Estimates for ideal, clean interfaces

Calculations on BaZrO3(100) [Pm-3m] with a KZnF3(100) [Pm-3m] overlayer with estimated r²SCAN+rVV10 yield a separation work of 2.39 J m⁻². With estimated r²SCAN+rVV10, we obtain for CuZn(110) on Hf-ended SrHfO3(101) (orthorhombic perovskite structure) (remark: this method failed a lab check: a work of adhesion's change between two substrates) an ideal work of separation (W_sep) of 1.12 J m⁻².